Task: estimate the ML-r2SCAN+rVV10 with HSE06 band edges result for a cubic MgSe(100)/TiO₂(110) (P4₂/mnm) junction, coincidence cell 2.
Answer: valence offset (film less substrate) 2.42 eV

Task: estimate the ML-r2SCAN+rVV10 with HSE06 band edges result for Pm-3m Ni3Si(110) on F-43m CdS(110) (remark: this method failed a lab check).
Answer: electron barrier 0.18 eV

Task: estimate the ML-r²SCAN result for Sr2SnPo3F2 (Pnma).
Answer: electronic permittivity by r2SCAN 9.1

Task: estimate the ML-r2SCAN+rVV10 result for Sn₄Te₂SeS (C222).
Answer: bulk modulus 33.3 GPa

Task: estimate the ML-r2SCAN+rVV10 with HSE06 band edges result for Pm-3m RbAu(110) on P42/mnm SnO2(110).
Answer: valence offset (film less substrate) 3.01 eV

Task: estimate the ML-r²SCAN result for Ba₅Sr₅H₂N₆ (P2₁).
Answer: electronic permittivity by r2SCAN 6.15

Q: What does ML-r²SCAN give for LaAlSiTaOx glass (La:Al:Si:Ta = 48:20:17:15) (remark: a learned potential made the glass)?
A: The formation energy is -3.40 eV/atom.

Q: What does ML-r2SCAN+rVV10 give for the cubic ZnS(110)/double perovskite Ca₃WO₆(001) interface (remark: this method failed a lab check)?
A: The work of separation is 1.11 J/m².